In place of calculations or measurements, all entries below give a machine-learned model's estimate of what the named method would yield. Some random noise has been added.

The predicted complex binding energy (sum of the two neutral formation energies minus that of the neutral pair) for the nearest-neighbour pair of Mn on the Sr sublattice and the Pd_Sr substitutional defect in SrTiO3, using ML-predicted HSE06, is 0.5 eV.
For Sb(0001) bonded to Mo-ended A15-type Mo3Si(001) with 6.3 H atoms per square nanometre in between (remark: not checked against measurements), the ML-predicted r2SCAN relaxed film-substrate work of separation is about 1.3 J/m².
With exchange and correlation described by ML-predicted HSE06, the defect-pair binding energy for substitutional Zn on the Ga site with an extra F atom between lattice sites as its nearest neighbour in GaAs (remark: all defects neutral) is 0.4 eV.
Q: What is the ML-predicted HSE06 neutral-pair binding energy (positive when the pair is more stable than its separate neutral parts) for the first-neighbour pair formed by a single Sc atom replacing Si and interstitial Na in zircon, ZrSiO4? A: about 5.51 eV.
Estimated binding energy for substitutional Ni on the Ge site adjacent to substitutional C in germanium (remark: all defects neutral) (ML-predicted HSE06): about 0.36 eV.
Within ML-predicted HSE06, the binding energy (drop in energy from two distant neutral defects to one neutral pair) for a substitutional Bi atom and a substitutional Ge atom side by side in Si (Fd-3m) comes to 0.2 eV.
The ML-predicted HSE06 prediction for the binding energy (energy released when two neutral defects form a neutral pair) of the 1NN complex of one Na atom in place of a host Si atom with the Cd-on-Si substitution in silicon is 1.44 eV.
The ML-predicted r2SCAN+rVV10 result for the interfacial work of separation of TiAl-ended Ti3AlN(111) (antiperovskite structure) coated with Nb(110), with N at 13.7 atoms per nm² at the boundary (remark: this method has passed no lab check, and failed one on pairs that react) is about 4.3 J/m².
In the ML-predicted r2SCAN+rVV10 description of rock salt-type TiN(001) covered first with 9.0 atoms/nm² of Cl and then with Nb(110) (remark: this method has passed no lab check, and failed one on pairs that react), the relaxed work of separation (impurity left on the energetically preferred surface) is 0.71 J/m2.
Here the sequential binding energy (energy with which the preformed neutral cluster holds one further neutral interstitial) for a monovacancy with four As substituted in its first shell in silicon with an extra Al atom between lattice sites attached is given by ML-predicted HSE06 as 4.1 eV.
If ML-predicted r2SCAN is used for the TiAl(101)-on-β-YF3-type YF3(010) interface carrying S at 8.1 atoms per nm² (remark: not checked against measurements), the resulting work of separation (relaxed separated slabs minus the joined interface, per unit area, with the impurity on its preferred side) is 0.07 J/m2.
Turning to the nearest-neighbour configuration of interstitial Cu and H on the O sublattice in monoclinic ZrO2, the ML-predicted HSE06 binding energy (drop in energy from two distant neutral defects to one neutral pair) amounts to 2.4 eV.
Next is substitutional Sn on the Si site adjacent to the Cu_i defect in SiGe (F-43m), where ML-predicted HSE06 puts the pair binding strength (energy by which the neutral pair lies below its separate neutral constituents) at about 0.0 eV.
Entry for the TiAl(101)/Hf-ended SrHfO3(010) (orthorhombic perovskite structure) boundary decorated with an amount of Al equivalent to 0.71 ML (remark: this method failed a lab check: a work of adhesion's change between two substrates): ML-predicted r2SCAN+rVV10 relaxed separation energy per unit area = 1.0 J/m².
Checked the ML-predicted r2SCAN best-site segregation energy for Ni at an interstitial site at the buried interface of amorphous In0.9P0.1O1.6-covered Si(001) (remark: an idealized interface; a learned potential made the glass) and got -0.2 eV.
In ML-predicted r2SCAN, the interfacial dopant segregation energy associated with an interstitial Mo atom in the interfacial region of Mo/Si(001) (remark: an idealized interface) is -2.38 eV.
